Estimates, from a fitted model

For each compound: ML-estimated static dielectric constant ε_s; ML-estimated enthalpy of formation from the elements [eV/atom]; ML-estimated high-frequency dielectric constant; ML-estimated highest phonon frequency [cm⁻¹]; ML-estimated bulk modulus [GPa]
CaSi2(LaO4)2 13.2 -3.60 3.3 960 119
RbSc(SO3)2 7.6 -2.22 2.8 1086 31.8
Sr1.344Ba0.576Nd0.04Ce0.04MgGe2O7 9.7 -2.74 3.0 875 89
FeNa2O3Rb 10.6 -1.73 3.1 671 55
Rb3NaGe3B6O17 6.3 -2.41 2.5 1349 57
EuSr3Ta3O12 (space group R-3m) 29.6 -3.39 4.1 852 142
GaAuSeO6 7.4 -0.92 3.8 897 49.5
Ni0.99Fe0.01O 12.4 -1.25 5.4 425 190